Estimates for ideal, clean interfaces

rock-salt lithium fluoride (100) on a monoclinic arsenic telluride (201) substrate was studied in ML-r2SCAN+rVV10, where its W_sep equals 0.2 J/m2.
Within ML-r2SCAN+rVV10, Pbam Ti9Se2(010) on I4/mmm La2BiO2(103) is found to have a W_sep of 1.5 J/m2.
tetragonal molybdenum dioxide (001) on a cubic LaPb3(111) substrate was studied in ML-r2SCAN+rVV10, where its W_sep equals 1.4 J/m2.
hexagonal dihafnium sulfide (10-12) on an orthorhombic copper germanide (001) substrate was studied in ML-r2SCAN+rVV10, where its W_sep equals 3.1 J/m2.
Within ML-r2SCAN+rVV10, cubic Pd3Sn(100) on a hexagonal PtSn(10-10) substrate is found to have a W_sep of 2.6 J/m2.
bcc lithium(110) on a tetragonal copper aluminum disulfide (101) substrate was studied in ML-r2SCAN+rVV10 (remark: this method failed a lab check: work of separation), where its W_sep equals 1.4 J/m2.
Within ML-r2SCAN+rVV10, a film of gold(111) on B-terminated scandium diboride (0001) (remark: this method has passed no lab check, and failed one on pairs that react) is found to have a W_sep of 2.7 J/m2.
anti-ThCr2Si2-type Gd2BiO2(101) on a cubic HfRu(111) substrate was studied in ML-r2SCAN+rVV10, where its W_sep equals 2.6 J/m2.